ML-r²SCAN+rVV10 with HSE06 band edges predicts that a cubic Na2Se(111)/zinc-blende AlSb(111)B stack has a valence band discontinuity ΔEv (positive if higher in Na2Se) of -1.8 eV.
ML-r²SCAN+rVV10 gives amorphous Si0.67Al0.26B0.07O0.532N0.868 (remark: a learned potential made the glass) a Young's modulus of elasticity of 187 GPa.
ML-r²SCAN gives InTaSe2 (P-6m2) an intrinsic resistivity at 300 K of 73 μΩ-cm.
ML-r²SCAN with HSE06 band edges gives the point defect V_O in tetragonal Tb3NbSi2O11 (I-42d) (remark: further charges may be stable; 4f levels left out) a (0/+1) defect level above the top of the valence band of 4.2 eV.
ML-r²SCAN+rVV10 gives monoclinic CsSc5Te8 (C2/m) a shear modulus μ of 21 GPa.
ML-HSE06 gives orthorhombic ScVPt2Sn2 (Pmn2_1) a shear modulus μ of 55 GPa.
ML-r²SCAN with HSE06 band edges predicts that the point defect Si_i in tetragonal magnesium silicon diphosphide (I-42d) (at the chemical potential limit most favorable to the defect) (remark: further charges may be stable) has an E_form (EF at midgap) of 3.2 eV.
ML-r²SCAN gives a (023)-oriented surface of orthorhombic La2Sn (Cccm) a surface energy per unit area of 0.8 J/m^2.